Surrogate-model predictions

At the ML-estimated HSE06 level, Al substituting for In and one As atom in place of a host In atom on neighbouring sites in zinc-blende InP shows a binding energy for all-neutral constituents of 0.07 eV. According to ML-HSE06, a nearest-neighbor pair of an Y_La substitution and C replacing a La atom in hexagonal La2O3 (P-3m1) has a binding energy, neutral complex from neutral partners of 0.36 eV. According to ML-HSE06, the Fe-on-Al substitution as a nearest neighbour of substitutional S on the N site in wurtzite AlN has a neutral complex dissociation energy of 3.1 eV. According to ML-HSE06, a sulfur atom occupying an oxygen site beside a lutetium atom occupying a gallium site in beta-Ga2O3 (C2/m) has a binding energy in the neutral charge state of -0.38 eV. At the estimated HSE06 level, a single O atom replacing C adjacent to the F-on-C substitution in 4H-SiC shows a binding energy (positive if they attract) (Fermi level at the conduction band's bottom) of 1.72 eV. According to ML-estimated HSE06, the Ga_Zn-I_S complex in zinc-blende ZnS has a Fermi-level-dependent binding energy at mid-gap of -0.44 eV. According to ML-estimated HSE06, Ag on Ge's site next to interstitial Li in rutile GeO2 (P42/mnm) has a binding energy (positive if they attract) (Ag_Ge(-2) + Li_i(+1) → Ag_Ge–Li_i(-1)) of 1.35 eV. According to surrogate HSE06, the Mn_Ga substitutional defect with the Fe_Ga substitutional defect as its nearest neighbour in wurtzite GaN has a E_B (neutral) of 0.22 eV. At the estimated HSE06 level, N substituting for O beside Li at a Si site in α-quartz SiO2 (P3221) shows a Fermi-level-dependent binding energy at the valence band's top of 4.34 eV. According to ML-HSE06, Ga on Zn's site next to interstitial N in wurtzite ZnO has an energy lowering upon pairing, Ga_Zn(+1) + N_i(0) → Ga_Zn–N_i(+1) of 0.13 eV. At the ML-HSE06 level, a Hf_Ti substitution next to Nb replacing a Ti atom in tetragonal SrTiO3 shows a binding energy (positive if they attract) (Hf_Ti(0) + Nb_Ti(+1) → Hf_Ti–Nb_Ti(+1)) of -0.13 eV. At the ML-predicted HSE06 level, a Cu atom at an interstitial site beside substitutional F on the O sublattice in HfZrO4 (Pc) (an ordered alloy) shows a complex binding energy with E_F at the host's own trapped hole's level of -0.5 eV.